Machine-learning estimates, not calculations

ML-predicted r2SCAN+rVV10 run on orthorhombic SrCO3(100)/SiO2(101) [I-42d] interface finished: work of separation = 2.2 J/m²
ML-predicted r2SCAN+rVV10 run on cubic MgAl2O4(110)/tetragonal InGaAs2(100) [zincblende (110)] interface finished: work of separation = 1.1 J/m²
ML-predicted r2SCAN+rVV10 run on tetragonal K2MgH4(001)/orthorhombic SrSnO3(010) interface finished: work of separation = 1.9 J/m²
ML-predicted r2SCAN+rVV10 run on Fm-3m Pt(100) on F-43m CuBr(110) (remark: this method failed a lab check: work of separation) finished: work of separation = 1.4 J/m²
ML-predicted r2SCAN+rVV10 run on cubic ZrRh3(111)/cubic NdHg(111) interface finished: work of separation = 3.2 J/m²
ML-predicted r2SCAN+rVV10 run on tetragonal Sn(100)/cubic TlCl(110) interface (remark: this method failed a lab check: work of separation) finished: work of separation = 0.4 J/m²
ML-predicted r2SCAN+rVV10 run on P63/mmc Tc(0001) on Pm-3n V3Sb(110) finished: work of separation = 5.5 J/m²
ML-predicted r2SCAN+rVV10 run on cubic Mo(110)/cubic MgSc2S4(110) interface (remark: this method failed a lab check: work of separation) finished: work of separation = 1.8 J/m²
ML-predicted r2SCAN+rVV10 run on cubic ZrC(100)/orthorhombic K2PtS2(001) interface (remark: this method failed a lab check: work of separation) finished: work of separation = 0.4 J/m²
ML-predicted r2SCAN+rVV10 run on cubic SrTiO3(100)/cubic KH(100) interface finished: work of separation = 1.8 J/m²
ML-predicted r2SCAN+rVV10 run on rhombohedral PtCoO2(0001)/cubic Nb3Sn(110) interface finished: work of separation = 6.9 J/m²
ML-predicted r2SCAN+rVV10 run on orthorhombic ZrSi2(010)/cubic AgBr(100) interface (remark: this method failed a lab check: work of separation) finished: work of separation = 1.6 J/m²